ML estimates for known or invented materials

ML-r2SCAN+rVV10 with HSE06 band edges run on As₃F (P-3), F self-interstitial (remark: further charges may be stable) finished: ε(+/0) − Ev = 0.30 eV
ML-HSE06 with spin–orbit coupling run on Ga₀.₅In₀.₅P–Al₀.₃₇₅In₀.₆₂₅P heterointerface (substrate: InAs(110)) (remark: this method failed a lab check) finished: VBM of In₀.₅Ga₀.₅P relative to In₀.₆₂₅Al₀.₃₇₅P = 0.21 eV
ML-r2SCAN+rVV10 run on two-layer SiH (remark: this method failed a lab check) finished: work of separation W_sep = 0.155 J/m^2
ML-r²SCAN run on a-FeB (atomic ratio Fe:B = 71:29) (remark: a learned potential made the glass; the modulus is about 15% above a fully relaxed glass's) finished: E = 201 GPa